Machine-learning estimates, not calculations

We ran ML-r2SCAN on Mo(Zn) diffusing via V(Zn), q = -1 in ZnTe (zinc-blende) and found that its energy barrier for diffusion (excluding formation) is 1.53 eV.
When a Cr_i interstitial beside silicon at an oxygen site in wurtzite ZnO (P63mc) is calculated with estimated HSE06 (remark: shallow levels aren't counted), the position of the +1/0 level above the VBM is 2.4 eV.
When F_O with a neighbouring V_O [+3] in SrTiO3 (tetragonal) is calculated with surrogate r2SCAN, the hopping barrier for long-range diffusion is 0.66 eV.
We ran ML-estimated HSE06 on Y on In's site next to interstitial Ni in zinc-blende InP and found that its binding energy (positive if they attract) (Y_In(0) + Ni_i(+2) → Y_In–Ni_i(+2)) is 0.13 eV.
We ran ML-r2SCAN on vacancy-mediated As_Ni (V_Ni partner) in Ni (fcc) and found that its energy barrier for diffusion (excluding formation) is 1.23 eV.
We ran surrogate r2SCAN on Mo_Si with a neighbouring V_Si in the +3 charge state in SiC (F-43m) (3C) and found that its migration barrier is 5.55 eV.
We ran surrogate hybrid DFT (HSE06) on a complex of an interstitial vanadium atom and Zn on the Sn site in romarchite (SnO) and found that its binding energy (energy cost of separating the pair) for Zn(Sn)′ + vanadium(i)^•• → (Zn(Sn)–vanadium(i))^• is 2.13 eV.
When the Hf_Ge-Sb_Ge pair in rutile GeO2 is calculated with ML-HSE06, the binding energy (Fermi level at the conduction band's bottom) is 0.04 eV.
When the first-neighbour pair formed by Te on the O sublattice and the Si_Zn substitutional defect in crystalline InGaZnO4, with Ga and Zn ordered in rows is calculated with ML-predicted HSE06, the binding energy (positive if they attract) (Fermi level at mid-gap) is -0.04 eV.
We ran surrogate HSE06 on silicon substituting for arsenic next to interstitial nickel in zinc-blende BAs and found that its binding energy evaluated at the conduction band's bottom is 0.17 eV.
We ran surrogate HSE06 on substitutional As on the Si site with Nb on the Ge sublattice as its nearest neighbour in SiGe, ordered as zinc blende (the real alloy is random) (remark: shallow levels aren't counted) and found that its E(+2/+1) − E_VBM is 0.26 eV.
We ran ML-estimated HSE06 on the Li_Al-Li_Al pair in corundum (Al2O3) and found that its Fermi-level-dependent binding energy at the valence band's top is 0.31 eV.